Estimates for ideal, clean interfaces

We ran ML-r2SCAN+rVV10 on palladium diarsenide (100) [Pa3̄] with a platinum digermanide (010) [Pnnm] overlayer and found that its work of separation is 1.86 J/m². When P63/mmc Ho(10-10) on R-3m RbDyO2(10-14) is calculated with ML-r2SCAN+rVV10 (remark: this method failed a lab check: work of separation), the work of separation is 1.52 J/m². When Pt-terminated PtCoO₂(0001) covered by nickel monoaluminide (110) is calculated with ML-r2SCAN+rVV10 (remark: this method has passed no lab check, and failed one on pairs that react), the work of separation is 5.41 J/m². When copper niobium sulfide (110) [P4̄3m] with a BiAlO₃(112̄0) [R3c] overlayer is calculated with ML-r2SCAN+rVV10, the work of separation is 0.96 J/m².